Estimates for ideal, clean interfaces

{"compound": "Ni2Si(210)–La(001) interface", "method": "surrogate r2SCAN+rVV10", "remark": "this method has passed no lab check, and failed one on pairs that react", "W_sep [J/m2]": 2.9}
{"compound": "LuMg(100) [Pm-3m]/Zr2Ni(110) [I4/mcm]", "method": "surrogate r2SCAN+rVV10", "W_sep [J/m2]": 2.95}
{"compound": "TaSe3(10-2) [P21/m]/C(100) [Fd-3m]", "method": "surrogate r2SCAN+rVV10", "remark": "this method failed a lab check: work of separation", "W_sep [J/m2]": 2.16}
{"compound": "R-3m PdCoO2(01-12) on Pnnm OsAs2(010)", "method": "surrogate r2SCAN+rVV10", "remark": "this method failed a lab check: work of separation", "W_sep [J/m2]": 1.54}
{"compound": "Sm(0001) [P63/mmc]/Co2Si(001) [Pnma]", "method": "surrogate r2SCAN+rVV10", "W_sep [J/m2]": 3.68}
{"compound": "MoS2(0001) [P63/mmc]/ZnSiAs2(101) [I-42d]", "method": "surrogate r2SCAN+rVV10", "W_sep [J/m2]": 0.22}
{"compound": "TiSe(10-10) [P63/mmc]/CdSiAs2(110) [I-42d]", "method": "surrogate r2SCAN+rVV10", "remark": "this method failed a lab check: work of separation", "W_sep [J/m2]": 0.68}
{"compound": "CaTe(100) [Fm-3m]/AlSb(100) [F-43m]", "method": "surrogate r2SCAN+rVV10", "W_sep [J/m2]": 0.76}